A fitted model's guesses for known or invented materials.

We ran ML-PBEsol on Al$_{6}$Pd$_{18}$Pt$_{6}$Sc in Pmn2$_{1}$ and found that its phonon-limited resistivity at 300 K is 27 μΩ cm.
When P$_{2}$S$_{8}$Zn$_{3}$ in P$\bar{3}$m1 is calculated with ML-r2SCAN+rVV10, the hole mass is 1.1 m_e.
We ran ML-HSE06 on interstitial Li in KLiMgS2 in P-1 (remark: further charges may be stable) and found that its transition level above valence band (0/-1) is 4.2 eV.
When tetragonal barium tetrafluorostannate (at 300 kelvin) is calculated with ML-r2SCAN+U, the isotopically pure lattice thermal conductivity is 1.4 W/(m K).
We ran ML-r2SCAN+rVV10 on Ca3Cu2Ge2P4 in Cmmm and found that its estimated band gap is 0.0 eV.
We ran ML-r²SCAN on CaO$_{6}$TeZr in P312 and found that its electronic permittivity by r2SCAN is 3.5.
We ran ML-r2SCAN+rVV10 on P-6m2 NbN(10-11) on I4/mcm SrS2(100) (remark: this method failed a lab check) and found that its work of separation is 2.9 J/m².
When amorphous AlSiCaO$_{x}$ (Al:Si:Ca = 51:41:8) is calculated with ML-r2SCAN+rVV10 (remark: a learned potential made the glass), the Young's modulus is 94 GPa.
We ran ML-r²SCAN on F$_{5}$HfK in Cmce and found that its electron effective mass is 5 electron masses.
When Au$_{3}$PdSe$_{2}$Te$_{4}$ in P$\bar{4}$m2 is calculated with ML-r2SCAN+rVV10, from the Fermi surface, the mean plasma frequency is 3.8 eV.
We ran ML-r²SCAN on amorphous Zr oxynitride with 25% N (remark: a learned potential made the glass) and found that its static dielectric constant is 27.
When Td-WTe$_{2}$/monolayer ZrNCl is calculated with ML-r2SCAN+rVV10 with HSE06 band edges (remark: this method failed a lab check), the electron barrier is 0.2 eV.
When AlAs0.625Sb0.375/AlSb on In0.81Al0.19As(001) is calculated with ML-HSE06 with spin–orbit coupling (remark: this method failed a lab check), the hole barrier from the first layer into the second is -0.4 eV.
When amorphous Ga–As–Sb–Te (8 at.% Ga, 9 at.% As, 5 at.% Sb and 78 at.% Te) is calculated with ML-r2SCAN+D3 (remark: a learned potential made the glass), the formation energy is 0.0 eV/atom.
When amorphous Ga–Ge–Se (15 at.% Ga, 5 at.% Ge and 80 at.% Se) is calculated with ML-r2SCAN+D3 (remark: a learned potential made the glass), the estimated gap without tail states is 1.4 eV.
We ran ML-HSE06 with spin–orbit coupling on the interface of In$_{x}$Ga$_{1-x}$As (x = 0.375) with AlAs$_{1-x}$Sb$_{x}$ (x = 0.25), coherently strained to (001)-oriented CdS (remark: this method failed a lab check) and found that its hole barrier from the first layer into the second is 0.2 eV.
When amorphous GaBGeLaO$_{x}$ (Ga:B:Ge:La = 44:26:18:12) is calculated with ML-r²SCAN (remark: a learned potential made the glass), the static dielectric constant is 10.
When Y3Al5S12 in Ia-3d is calculated with ML-r2SCAN+rVV10, the estimated band gap is 2.5 eV.
When SnZr$_{3}$ in Im$\bar{3}$ is calculated with ML-LDA, the shear modulus is 44 GPa.
We ran ML-HSE06 on C$_{2}$SSeY$_{4}$ in Cmcm and found that its estimated band gap is 0.1 eV.
When GaAs0.75P0.25/Al0.0625Ga0.9375As0.625P0.375 on GaAs(001) is calculated with ML-HSE06 with spin–orbit coupling (remark: this method failed a lab check), the hole barrier from the first layer into the second is 0.1 eV.
When Br$_{6}$GeSr$_{2}$ in P2$_{1}$/c is calculated with ML-r2SCAN+rVV10, the electron effective mass is 1.1 electron masses.
We ran ML-r2SCAN+rVV10 on the WP$_{2}$ (111)/rhombohedral InSe (0001) interface (remark: this method failed a lab check) and found that its work of separation is 0.4 J/m².
When a neutral vacant nitrogen site (Va$_{\mathrm{N}}$) in B$_{2}$C$_{7}$Hf$_{16}$N$_{7}$ in I$\bar{4}$ (N-rich) is calculated with ML-r²SCAN, the formation energy is 3.2 eV.
When amorphous Ge–Te–S (7 at.% Ge, 73 at.% Te and 20 at.% S) is calculated with ML-r2SCAN+rVV10 (remark: a learned potential made the glass), the density is 5.1 g/cm³.
When Cs$_{11}$KP$_{4}$ in Pm$\bar{3}$m is calculated with ML-r2SCAN+rVV10, quasi-harmonic to first order, the mean linear thermal expansion at 300 K by r2SCAN is 32 10⁻⁶/K.
We ran ML-r²SCAN on the (010) surface of BaCa2S3 in Immm and found that its surface energy is 0.4 J/m².
When amorphous Ga21P5Se74 is calculated with ML-r²SCAN (remark: a learned potential made the glass), the static dielectric constant is 11.
We ran an ML model of a dielectric-dependent hybrid with spin–orbit coupling on the interface of NaSbO$_{3}$ with LaGaO$_{3}$, coherently strained to (001)-oriented BaTiO$_{3}$ (remark: this method failed a lab check) and found that its hole barrier from the first layer into the second is -0.6 eV.
We ran ML-r²SCAN on CoGa$_{4}$RhY$_{2}$ in Amm2 and found that its plasma frequency is 3.4 eV.
We ran an ML model of a dielectric-dependent hybrid with spin–orbit coupling on the interface of Ba$_{x}$Pb$_{1-x}$ZrO$_{3}$ (x = 0.5) with Ba$_{0.5}$Sr$_{0.5}$Hf$_{0.75}$Sn$_{0.25}$O$_{3}$, coherently strained to (001)-oriented SrZrO$_{3}$ (remark: this method failed a lab check) and found that its hole barrier from the first layer into the second is 1.0 eV.
When amorphous Hf-Ba-O-N (cation ratio Hf:Ba = 74:26, N/(N+O) = 0.13) is calculated with ML-r2SCAN+rVV10 (remark: a learned potential made the glass), the formation energy is -3.4 eV/atom.